# Learned estimates of DFT results for materials that may not exist

Crystal  Functional  Remark  Result
Ge0.5Si0.5/Ge0.59375Si0.40625, strained to Si0.25Ge0.75 (001)  ML-HSE06 with spin–orbit coupling  this method failed a lab check  ΔE_c (Si0.40625Ge0.59375 relative to Si0.5Ge0.5) 0.1 eV
GaAs/Ga0.9375Al0.0625As, strained to Al0.8125Ga0.1875As (001)  ML-HSE06 with spin–orbit coupling  this method failed a lab check  ΔE_c (Al0.0625Ga0.9375As relative to GaAs) 0.0 eV
Mg0.3125Hg0.6875Se/Ga0.1875Al0.8125Sb, strained to CdSe (110)  ML-HSE06 with spin–orbit coupling  this method failed a lab check  ΔE_c (Al0.8125Ga0.1875Sb relative to Hg0.6875Mg0.3125Se) 1.5 eV
In0.4375Ga0.5625As/In0.3125Al0.5625Ga0.125As on In0.375Al0.625As(001)  ML-HSE06 with spin–orbit coupling  this method failed a lab check  ΔE_c (In0.3125Al0.5625Ga0.125As relative to In0.4375Ga0.5625As) 0.6 eV
AlP0.5625As0.4375/Ga0.6875Al0.3125As, strained to GaAs (001)  ML-HSE06 with spin–orbit coupling  this method failed a lab check  ΔE_c (Al0.3125Ga0.6875As relative to AlAs0.4375P0.5625) 0.4 eV
In0.3125Ga0.6875As0.75Sb0.25/In0.5Ga0.5As0.75P0.25, strained to In0.875Al0.125As (001)  ML-HSE06 with spin–orbit coupling  this method failed a lab check  ΔE_c (In0.5Ga0.5As0.75P0.25 relative to In0.3125Ga0.6875As0.75Sb0.25) 0.0 eV
Hg0.375Zn0.5Cd0.125Se/Cd0.3125Hg0.6875Te, strained to CdTe (001)  ML-HSE06 with spin–orbit coupling  this method failed a lab check  ΔE_c (Hg0.6875Cd0.3125Te relative to Hg0.375Zn0.5Cd0.125Se) 0.1 eV
AlSb0.4375As0.5625/InP, strained to InP (001)  ML-HSE06 with spin–orbit coupling  this method failed a lab check  ΔE_c (InP relative to AlAs0.5625Sb0.4375) -0.6 eV
Ga0.625Al0.375P/Ga0.4375Al0.5625P, strained to GaAs (001)  ML-HSE06 with spin–orbit coupling  this method failed a lab check  ΔE_c (Al0.5625Ga0.4375P relative to Al0.375Ga0.625P) -0.1 eV
In0.3125Ga0.6875As/Al0.5Ga0.5As0.25P0.75 on In0.25Al0.75P(001)  ML-HSE06 with spin–orbit coupling  this method failed a lab check  ΔE_c (Al0.5Ga0.5As0.25P0.75 relative to In0.3125Ga0.6875As) 0.3 eV
Ge/AlP, strained to GaAs0.5P0.5 (001)  ML-HSE06 with spin–orbit coupling  this method failed a lab check  ΔE_c (AlP relative to Ge) -0.5 eV
AlSb0.5As0.5/In0.875Al0.125As0.6875P0.3125, strained to ZnSe0.5Te0.5 (001)  ML-HSE06 with spin–orbit coupling  this method failed a lab check  ΔE_c (In0.875Al0.125As0.6875P0.3125 relative to AlAs0.5Sb0.5) -0.7 eV
Mg0.5Hg0.5Se/ZnTe0.625Se0.375, strained to InP (110)  ML-HSE06 with spin–orbit coupling  this method failed a lab check  ΔE_c (ZnSe0.375Te0.625 relative to Hg0.5Mg0.5Se) 1.1 eV
Al0.3125In0.6875As/In0.625Al0.375As0.5Sb0.5, strained to InAs (001)  ML-HSE06 with spin–orbit coupling  this method failed a lab check  ΔE_c (In0.625Al0.375As0.5Sb0.5 relative to In0.6875Al0.3125As) 0.4 eV
Si/Cd0.625Zn0.375Se, strained to InP (001)  ML-HSE06 with spin–orbit coupling  this method failed a lab check  ΔE_c (Zn0.375Cd0.625Se relative to Si) 0.2 eV
Ge0.875Si0.125/Ge, strained to Si0.96875Sn0.03125 (001)  ML-HSE06 with spin–orbit coupling  this method failed a lab check  ΔE_c (Ge relative to Si0.125Ge0.875) 0.1 eV
In0.0625Al0.375Ga0.5625As/Ga0.4375Al0.5625As, strained to InP (110)  ML-HSE06 with spin–orbit coupling  this method failed a lab check  ΔE_c (Al0.5625Ga0.4375As relative to In0.0625Al0.375Ga0.5625As) 0.2 eV
Cd0.9375Mg0.0625S0.875Te0.125/Zn0.1875Cd0.8125S0.375Se0.625, strained to ZnS0.125Te0.875 (001)  ML-HSE06 with spin–orbit coupling  this method failed a lab check  ΔE_c (Zn0.1875Cd0.8125S0.375Se0.625 relative to Cd0.9375Mg0.0625S0.875Te0.125) -0.1 eV
AlP0.3125As0.6875/InP, strained to GaSb (110)  ML-HSE06 with spin–orbit coupling  this method failed a lab check  ΔE_c (InP relative to AlAs0.6875P0.3125) -0.3 eV
Al0.8125In0.1875P/GaP, strained to GaAs (110)  ML-HSE06 with spin–orbit coupling  this method failed a lab check  ΔE_c (GaP relative to In0.1875Al0.8125P) 0.1 eV
HgTe/Mg0.125Zn0.875Se, strained to GaAs (001)  ML-HSE06 with spin–orbit coupling  this method failed a lab check  ΔE_c (Zn0.875Mg0.125Se relative to HgTe) 1.0 eV
In0.1875Al0.8125As0.5625P0.4375/InP0.5625As0.4375, strained to InP (001)  ML-HSE06 with spin–orbit coupling  this method failed a lab check  ΔE_c (InAs0.4375P0.5625 relative to In0.1875Al0.8125As0.5625P0.4375) -0.5 eV
Al0.6875In0.3125As/GaP0.375As0.625, strained to AlAs0.75Sb0.25 (001)  ML-HSE06 with spin–orbit coupling  this method failed a lab check  ΔE_c (GaAs0.625P0.375 relative to In0.3125Al0.6875As) -0.3 eV
InP/Cd0.8125Mg0.1875S0.5625Se0.4375, strained to InP (001)  ML-HSE06 with spin–orbit coupling  this method failed a lab check  ΔE_c (Cd0.8125Mg0.1875S0.5625Se0.4375 relative to InP) -0.1 eV
InSb0.0625As0.9375/In0.0625Al0.875Ga0.0625As, strained to InP (001)  ML-HSE06 with spin–orbit coupling  this method failed a lab check  ΔE_c (In0.0625Al0.875Ga0.0625As relative to InAs0.9375Sb0.0625) 0.9 eV
AlSb0.4375As0.5625/In0.125Al0.875As0.875P0.125, strained to InP (001)  ML-HSE06 with spin–orbit coupling  this method failed a lab check  ΔE_c (In0.125Al0.875As0.875P0.125 relative to AlAs0.5625Sb0.4375) -0.2 eV
Ga0.625In0.375As/GaSb0.375As0.625, strained to InP (110)  ML-HSE06 with spin–orbit coupling  this method failed a lab check  ΔE_c (GaAs0.625Sb0.375 relative to In0.375Ga0.625As) 0.3 eV
Ge0.15625Si0.84375/Ge0.21875Si0.78125, strained to Si0.09375Ge0.90625 (110)  ML-HSE06 with spin–orbit coupling  this method failed a lab check  ΔE_c (Si0.78125Ge0.21875 relative to Si0.84375Ge0.15625) 0.0 eV
Ga0.9375Al0.0625As/Ga0.4375In0.5625As, strained to In0.9375Ga0.0625P (001)  ML-HSE06 with spin–orbit coupling  this method failed a lab check  ΔE_c (In0.5625Ga0.4375As relative to Al0.0625Ga0.9375As) -0.3 eV
Cd0.625Zn0.375Se/Ga0.125In0.875P, strained to GaSb (001)  ML-HSE06 with spin–orbit coupling  this method failed a lab check  ΔE_c (In0.875Ga0.125P relative to Zn0.375Cd0.625Se) 0.0 eV
GaAs/InP0.6875As0.3125, strained to AlAs0.5Sb0.5 (001)  ML-HSE06 with spin–orbit coupling  this method failed a lab check  ΔE_c (InAs0.3125P0.6875 relative to GaAs) 0.0 eV
Ga0.75In0.25Sb/In0.5625Al0.4375As0.875Sb0.125, strained to InP (001)  ML-HSE06 with spin–orbit coupling  this method failed a lab check  ΔE_c (In0.5625Al0.4375As0.875Sb0.125 relative to In0.25Ga0.75Sb) -0.3 eV